Estimated by a model fitted to DFT

Formula  Space group  System  Theory  Remark  Result
wurtzite ZnO  P63mc  C on O's site next to Te on O's site  estimated HSE06  -  pair binding energy for C_O[2+] + Te_O[0] -> (C_O-Te_O)[2+] (energy released on pairing) 1.36 eV
diamond cubic Si  Fd-3m  N on Si's site next to interstitial Li  ML-predicted HSE06  -  pair binding energy for N_Si[-] + Li_i[+] -> (N_Si-Li_i)[0] (energy released on pairing) 1.23 eV
β-SiC  -  pair made of a substitutional Cl impurity at the C site and a substitutional S impurity at the C site  ML-HSE06  shallow levels aren't counted  (5+/4+) CTL above the VBM 0.67 eV
α-quartz SiO2  P3221  Hf on Si's site next to P on O's site  estimated HSE06  shallow levels aren't counted  (5+/4+) CTL above the VBM 0.36 eV